| Formula | Method | Remark | θc [°] |
|---|---|---|---|
| Ba(110) on Ga2O3(01−12) (corundum structure) | ML-r²SCAN+rVV10 | this method failed a lab check | 0 |
| film of Rh(001) on N-terminated tungsten carbide-structured TaN(0001) | ML-r²SCAN+rVV10 | this method failed a lab check | 74 |
| film of K(110) on B-terminated ScB2(0001) | ML-r²SCAN+rVV10 | this method failed a lab check | 2 |
| film of Al(111) on Ni2B(101) | ML-r²SCAN+rVV10 | this method failed a lab check | 0 |